Estimated by a model fitted to DFT

According to ML-estimated r2SCAN+rVV10, tantalum dioxide (100)/thallium bromide (110) (remark: this method failed a lab check: work of separation) has an interfacial work of separation of 0.44 J/m².
According to ML-estimated r2SCAN+rVV10, TbZn(110)/Ca4As2O(001) (remark: this method failed a lab check: work of separation) has an interfacial work of separation of 1.15 J/m².
At the ML-estimated r2SCAN+rVV10 level, Pnma Pt2Ge3(201) on R-3m TlErS2(0001) (remark: this method failed a lab check: work of separation) shows an interfacial work of separation of 0.48 J/m².
According to ML-estimated r2SCAN+rVV10, germanium selenide (001)/ScPdSb(110) has an interfacial work of separation of 1.17 J/m².
At the ML-estimated r2SCAN+rVV10 level, δ-NbN(100)/zinc selenide (100) (remark: this method failed a lab check: work of separation) shows an interfacial work of separation of 0.86 J/m².
According to ML-estimated r2SCAN+rVV10, LiTl(110)/magnesium orthosilicate (100) (remark: this method failed a lab check: work of separation) has an interfacial work of separation of 1.23 J/m².
At the ML-estimated r2SCAN+rVV10 level, Im-3m Fe(100) on Cmcm HfTe5(010) shows an interfacial work of separation of 1.31 J/m².
According to ML-estimated r2SCAN+rVV10, δ-NbN(100)/molybdenum diboride (10-14) has an interfacial work of separation of 2.8 J/m².
At the ML-estimated r2SCAN+rVV10 level, zirconium dodecaboride (111)/YCu5(0001) shows an interfacial work of separation of 5.24 J/m².
According to ML-estimated r2SCAN+rVV10, tungsten disilicide (101)/Nb21S8(100) has an interfacial work of separation of 3.45 J/m².
According to ML-estimated r2SCAN+rVV10, gallium fluoride (0001)/ditellurium pentoxide (10-1) has an interfacial work of separation of 1.15 J/m².
At the ML-estimated r2SCAN+rVV10 level, P-6m2 TaN(10-10) on Ia-3 Dy2O3(110) (remark: this method failed a lab check: work of separation) shows an interfacial work of separation of 1.46 J/m².